Estimates, from a fitted model

Columns: ML-estimated characteristic Debye temperature [kelvin]; ML-estimated linear thermal expansion coefficient [10⁻⁶/K]; ML-estimated formation enthalpy per atom [eV atom⁻¹]; ML-estimated thermal conductivity [W/m·K]
Ti0.867Ni1.463Ga0.15Sb0.85 330, 13.3, -0.54, 7.4
MgAsSe5 190, 16.7, -0.44, 1.12
YbZn2Bi2 160, 15.4, -0.41, 1.92
Co3Pd 400, 13.8, -0.03, 91
Rb2MoN5O 220, 29.7, -0.48, 1.70
V0.74Mo0.26 360, 8.0, -0.08, 39.6
HoNiGe 310, 12.7, -0.85, 14.2
MgGaNi2 350, 16.3, -0.37, 68